Machine-learning estimates, not calculations

ML-DFT-HSE06 gives a defect pair of Si-site vanadium and Si-site B in 3C-SiC (remark: shallow levels aren't counted) a charge-state transition level (0/1−) referenced to the VBM of 1.54 eV.
ML-predicted DFT-HSE06 gives the Sb(Al)–Mo(Al) center in α-Al2O3 [R-3c] (remark: shallow levels aren't counted) a charge-state transition level (0/1−) referenced to the VBM of 6.06 eV.
surrogate DFT-HSE06 gives the Si(O)–Mg(Hf) center in HfO2 [Pca21] (remark: shallow levels aren't counted) a charge-state transition level (4+/2+) referenced to the VBM of 2.7 eV.
ML-DFT-HSE06 gives As on O's site next to Ge on Si's site in alpha-quartz SiO2 [P3221] (remark: shallow levels aren't counted) a charge-state transition level (4+/3+) referenced to the VBM of 0.31 eV.
ML-DFT-HSE06 predicts that the S(O)–B(Hf) center in HfSiO4 [I41/amd] (remark: shallow levels aren't counted) has a charge-state transition level (3+/1+) referenced to the VBM of 1.58 eV.
estimated DFT-HSE06 predicts that Re on Ga's site next to interstitial vanadium (V, which isn't a vacancy) in beta-Ga2O3 [C2/m] (remark: shallow levels aren't counted) has a charge-state transition level (3+/2+) referenced to the VBM of 2.55 eV.
surrogate DFT-HSE06 gives the Cl(N)–As(N) center in wurtzite GaN [P63mc] (remark: shallow levels aren't counted) a charge-state transition level (2+/0) referenced to the VBM of 2.99 eV.
estimated DFT-HSE06 predicts that Al on Y's site next to Mn on Y's site in cubic Y2O3 [Ia-3] (remark: shallow levels aren't counted) has a charge-state transition level (0/1−) referenced to the VBM of 2.64 eV.
estimated DFT-HSE06 gives the K(i)–F(i) center in c-Si (remark: shallow levels aren't counted) a charge-state transition level (2+/0) referenced to the VBM of 0.34 eV.
estimated DFT-HSE06 predicts that C on O's site next to S on O's site in monoclinic ZrO2 [P21/c] (remark: shallow levels aren't counted) has a charge-state transition level (0/2−) referenced to the VBM of 3.6 eV.